Surrogate-model predictions

crystal; system; functional; migration barrier [eV]
4H-silicon carbide; interstitial Mo diffusion, q=+4; ML-HSE; 2.84